{"compound": "magnesium molybdate (MgMoO₄)", "space_group": "No. 13", "system": "substitutional Nb on the Mo site", "method": "ML-DD-RSH-CAM", "remark": "further charges may be stable", "transition level ε(0/−) measured from the VBM [eV]": 2.02}
{"compound": "a-Si–Sb–Se (17 at.% Si, 19 at.% Sb and 64 at.% Se)", "method": "ML-r2SCAN+D3", "remark": "a learned potential made the glass", "formation energy per atom (ΔEf) [eV/atom]": -0.30}
{"compound": "B1 Ba1 F1 O3 Zn1", "space_group": "No. 174", "system": "substitutional Be on the B site", "method": "ML-HSE06 hybrid DFT", "remark": "further charges may be stable", "transition level ε(0/−) measured from the VBM [eV]": 1.05}
{"compound": "As2Se3", "space_group": "C2/m", "system": "Mg on As's site, in the growth that favours it most", "method": "ML-r2SCAN+rVV10 with HSE06 band edges", "remark": "further charges may be stable", "defect formation energy E^f for a mid-gap Fermi level [eV]": 0.06}
{"compound": "Ge2 Ni9 Sm1", "space_group": "No. 141", "method": "ML-r2SCAN meta-GGA", "G [GPa]": 74}
{"compound": "Co2Rh", "space_group": "P-3m1", "system": "(0001) surface", "method": "ML-r2SCAN+rVV10", "surface energy γ [J/m²]": 2.34}
{"compound": "a-Si–As–Se (7 at.% Si, 61 at.% As and 32 at.% Se)", "method": "ML-r2SCAN meta-GGA", "remark": "a learned potential made the glass", "static k value": 11.6}
{"compound": "C₇H₁₂N₂O₆", "space_group": "No. 4", "method": "ML-r2SCAN+rVV10", "predicted band gap [eV]": 4.31}
{"compound": "amorphous Ta49Ti27Al24", "method": "ML-r2SCAN meta-GGA", "remark": "a learned potential made the glass", "formation energy per atom (E_form) [eV/atom]": -0.03}
{"compound": "a-WSnGeOx (W:Sn:Ge = 49:42:9)", "method": "ML-r2SCAN+rVV10", "remark": "a learned potential made the glass", "Young's modulus (Y) [GPa]": 60}
{"compound": "Cu4 Sc15 Sn5", "space_group": "No. 160", "method": "ML-r2SCAN meta-GGA", "G [GPa]": 42.1}
{"compound": "a-SiO₂/a-HfO₂ (oxide layer: 50% Sr + 50% Nb, 3.6×10¹⁴ cations/cm²)", "method": "ML-r2SCAN meta-GGA", "remark": "a learned potential made the glass; this method failed a lab check; the HfO2 is largely crystalline", "Vt shift [V]": -0.661}
{"compound": "K3 Li1 Se8 Sn3", "space_group": "No. 125", "system": "neutral Se vacancy, at the Se-rich extreme", "method": "ML-r2SCAN+rVV10", "E_f [eV]": 1.36}
{"compound": "Ge6 K1 Na2 O15 Sc1", "space_group": "No. 74", "system": "substitutional Mg on the Na site, under the most favorable growth conditions for the defect", "method": "ML-r2SCAN with HSE06 band edges", "remark": "further charges may be stable", "defect formation energy E^f for a mid-gap Fermi level [eV]": -0.28}
{"compound": "a-YSiLaOx (Y:Si:La = 63:23:14)", "method": "ML-r2SCAN meta-GGA", "remark": "a learned potential made the glass", "predicted electronic band gap taking tail states into account [eV]": 4.29}
{"compound": "MgCu2As2", "space_group": "P-3m1", "system": "(10-11) surface", "method": "an ML model of the study of adsorption in HSE06+D4 (starting from r2SCAN's structures)", "energy change on fluorine adsorption using the HSE06 hybrid functional with Grimme's D4 dispersion [eV]": -0.60}
{"compound": "Bi5 Cl4 I4 La3 O8", "space_group": "No. 99", "method": "ML-r2SCAN+rVV10", "formation energy [eV/atom]": -2.08}
{"compound": "Fd-3m La2Hf2O7(110) on I-4 CdGa2Te4(100)", "method": "ML-r2SCAN+rVV10", "remark": "this method failed a lab check", "work of interfacial separation [J/m²]": 0.26}
{"compound": "P-6m2 MoP(10-11) on Fdd2 Sr3P4(100)", "method": "ML-r2SCAN+rVV10", "remark": "this method failed a lab check", "work of interfacial separation [J/m²]": 1.99}
{"compound": "Ca7 Sn6", "space_group": "No. 62", "method": "ML-r2SCAN meta-GGA", "formation energy [eV/atom]": -0.74}
{"compound": "Ac1 Co1 Se3", "space_group": "No. 62", "method": "ML-r2SCAN meta-GGA", "bulk modulus [GPa]": 73}
{"compound": "KₓNa₁₋ₓNbO₃ (x = 0.5)/KTaₓNb₁₋ₓO₃ (x = 0.25), (001) orientation, at the in-plane lattice constant of NaSbO₃", "method": "an ML model of a dielectric-dependent hybrid + spin-orbit coupling", "remark": "this method failed a lab check", "conduction band discontinuity ΔEc (positive if higher in KTa₀.₂₅Nb₀.₇₅O₃) [eV]": -0.10}
{"compound": "rhombohedral RbTmS₂(101̄4)/tetragonal BaTiO₃(210) heterointerface", "method": "ML-r2SCAN+rVV10 with HSE06 band edges", "remark": "4f levels left out", "valence band discontinuity ΔEv (positive if higher in RbTmS₂) [eV]": 1.07}
{"compound": "cubic CsH(100) with a rhombohedral La₄Ti₃O₁₂(0001) overlayer", "method": "ML-r2SCAN+rVV10", "remark": "this method failed a lab check", "work of interfacial separation [J/m²]": 0.84}